Predictions of a model fitted to DFT for materials that may not exist (not first-principles results)

Ga6Fe15Pd3C2 in I4/mcm, No. 140 by ML-r2SCAN meta-GGA => maximum magnetic moment on an individual atom 2.8 μB
NbWCo2 in P-3, No. 147 by ML-r2SCAN meta-GGA => Im ε_inter at ħω = 1.5 eV 39
CrSBr(001) deposited on SrIn2P2(10-10) by ML-r²SCAN+rVV10 with HSE06 band edges => CBO (film − the substrate) -1.1 eV
Mg2Zn16Al in R3m, No. 160 by ML-r2SCAN meta-GGA => lowest bare plasma energy over all polarisations 5.6 eV
CH5NaO6P2 in P2_1/c, No. 14 by ML-r²SCAN+rVV10 => density 2.2 g/cm^3
K6Mn2V4O15 in P2/c, No. 13 by ML-HSE06 hybrid DFT => predicted direct gap Eg^dir 3.5 eV
CdF2(110)/Ca3BiN(110) by ML-r²SCAN+rVV10 => minimum interfacial distance 2.1 angstrom
AgSr2ScS4 in I-42m, No. 121, 300 K by ML-r2SCAN meta-GGA => ρc_v 1.5 MJ/(m³ K)